# A fitted model's guesses for known or invented materials (not first-principles results)

When the Si₁₋ₓGeₓ (x = 0.9375)/Si₁₋ₓGeₓ (x = 0.875) interface, (001) orientation, at the in-plane lattice constant of Si₀.₅Ge₀.₅ is calculated with ML-HSE06+SOC (remark: this method failed a lab check), the conduction band offset ΔE_c (positive if lower in Si₀.₀₆₂₅Ge₀.₉₃₇₅) is 0.0 eV.
We ran ML-DFT-r2SCAN on Rh3PdAl4 (P63cm) and found that its predicted bandgap is 0.0 eV.
We ran ML-r2SCAN+rVV10 with HSE06 band edges on a Pt (100) [Fm3̄m]/FeBO₃ (0001) [R3̄c] Schottky contact (remark: this method failed a lab check) and found that its n-type Schottky barrier height is 1.1 eV.
When triclinic Bi₁₂Ta₃SeO₂₈ (No. 1) is calculated with ML-DFT-r2SCAN, the predicted bandgap is 0.7 eV.
When orthorhombic Zr-Ta-Ni compound Zr₃TaNi₂ (No. 42) is calculated with ML-DFT-r2SCAN, the predicted bandgap is 0.0 eV.
We ran ML-r2SCAN with HSE06 band edges on the point defect Va_{Na} in orthorhombic Na₃WO₃N (No. 31) (at the chemical potential limit most favorable to the defect) (remark: further charges may be stable) and found that its formation energy with the Fermi level at midgap is 1.5 eV.
We ran ML-r2SCAN+U on FeF(FH) (P21) and found that its bulk elastic modulus is 70 GPa.
We ran ML-DFT-HSE06 on the (203̄) face of monoclinic Ra₆Hf₄V₂Sb₄O₂₉ (No. 15) (from the bulk band edges) and found that its IP is 6.9 eV.
We ran ML-r2SCAN+rVV10 on CuAlO₂ (011̄2) [R3̄m] with a RbBr (110) [Fm3̄m] overlayer (remark: this method failed a lab check) and found that its work of interfacial separation is 0.4 J/m².
We ran ML-DFT-r2SCAN on trigonal YAlN₂ (yttrium aluminum nitride) (No. 152) (at 300 kelvin) and found that its κ_L (isotopically pure) is 7 W m-1 K-1.
When the point defect F_{O} in hexagonal CaO (calcium oxide) (No. 194) (at the chemical potential limit most favorable to the defect) is calculated with ML-r2SCAN with HSE06 band edges (remark: further charges may be stable), the formation energy with the Fermi level at midgap is -0.9 eV.
We ran ML-DFT-r2SCAN on tetragonal AlTiO₄ (aluminum titanium oxide) (No. 109) and found that its predicted bandgap is 0.0 eV.
We ran ML-r2SCAN+rVV10 with HSE06 band edges on a Pt (110) [Fm3̄m]/BaMg₂As₂ (101̄1) [P3̄m1] Schottky contact (remark: this method failed a lab check) and found that its n-type Schottky barrier height is 0.6 eV.
When the (101̄1) face of rhombohedral Sr-Co-Cu compound Sr₂Co₃Cu (No. 166) is calculated with ML-RPBE, the RPBE E_ad(CO) is -2.1 eV.
We ran ML-r2SCAN+rVV10 on tetragonal CdGa₂Se₄ (cadmium gallium selenide) (No. 82) (remark: without LO-TO splitting) and found that its top zone-centre optical mode is 255 cm-1.
When monoclinic Fe₂Ge₂F (No. 12) is calculated with ML-DFT-r2SCAN, the predicted bandgap is 0.0 eV.
We ran ML-r2SCAN+rVV10 on rhombohedral Y-Sc-In-Pt compound Y₃ScIn₄Pt₄ (No. 166) and found that its enthalpy of formation is -1.0 eV atom⁻¹.
When trigonal CsTl₂Ag₃Se₄ (cesium thallium silver selenide) (No. 147) is calculated with ML-DFT-r2SCAN, the modulus of rigidity (G) is 10 GPa.
We ran ML-DFT-r2SCAN on orthorhombic ZnIn₂CuPd₇Rh (No. 35) and found that its predicted bandgap is 0.0 eV.
We ran ML-DFT-r2SCAN on triclinic C₁₇H₁₃NO₅ (No. 2) (at 300 kelvin) and found that its κ_L (isotopically pure) is 1.5 W m-1 K-1.
We ran ML-r2SCAN+rVV10 on amorphous Ta56Hf40Si4 oxide (remark: a learned potential made the glass) and found that its mass density is 8.1 g/cm3.
We ran ML-r2SCAN+rVV10 on MgRh₂O₄ (100) [Fd3̄m] with a Mg (0001) [P6₃/mmc] overlayer (remark: this method failed a lab check) and found that its work of interfacial separation is 4.8 J/m².
We ran ML-DFT-r2SCAN on the (010) face of orthorhombic NaScSnO₄ (sodium scandium tin oxide) (No. 26) and found that its IP is 6.7 eV.
When Al vacancy diffusion in monoclinic AlTaO₄ (aluminum tantalum oxide) (No. 12) (ion charge: 3, path: the easiest) is calculated with ML-HSE06 on a learned potential's paths, the migration barrier is 1.8 eV.